crystal & symmetry & case & functional & remark & result \\
\hline
interface of Al$_{0.3125}$Ga$_{0.6875}$Sb with In$_{0.75}$Ga$_{0.25}$P, (001) orientation, at the in-plane lattice constant of GaSb & - & - & ML-HSE06 + spin-orbit coupling & this method failed a lab check & electron barrier from the first layer into the second -0.7 eV \\
In0.8125Al0.1875As0.8125Sb0.1875/In0.25Ga0.75As on InP(001) & - & - & ML-HSE06 + spin-orbit coupling & this method failed a lab check & hole barrier from the first layer into the second 0.2 eV \\
amorphous W54Hf46 oxide & - & - & ML-r2SCAN with HSE06's shift & a learned potential made the glass; this method failed a lab check & predicted Tauc gap 4.2 eV \\
ordered CaI$_{0.5}$Cl$_{2.5}$ & Pm & - & ML-HSE & - & predicted band gap 3.1 eV \\
P4/nmm TaMoN(001) on Pm-3m FeCo(110) & - & - & ML-r2SCAN+rVV10 & this method failed a lab check & work of separation 2.6 J/m² \\
FrGdZnSe$_3$ & Cmcm & - & ML-r2SCAN+rVV10 & - & electron effective mass 1.8 electron masses \\
GeO & P212121 & interstitial H & an ML model of the study of a defect (r2SCAN, against HSE06's band edges) & further charges may be stable & defect's formation energy in mid-gap, under the growth that favours it 1.5 eV \\
Hg$_2$P$_2$Se$_6$ & C2/c & - & ML-r2SCAN+rVV10 & - & electron effective mass 0.3 electron masses \\
Cd(0001)/rock salt-type TaC(110) & - & - & ML-r2SCAN+rVV10 & this method failed a lab check & work of separation 2.3 J/m² \\
LiBe$_4$P$_3$ & I-4m2 & at 300 kelvin & ML-r²SCAN & - & isotopically pure lattice thermal conductivity 11 W/(m K) \\
amorphous Ni60Y36Ta4 & - & - & ML-r²SCAN & a learned potential made the glass & formation energy -0.2 eV/atom \\
Imm2 Cu$_2$GeTe$_3$(121) on a Fm-3m PbTe(100) substrate & - & - & ML-r2SCAN+rVV10 & this method failed a lab check & work of separation 0.5 J/m² \\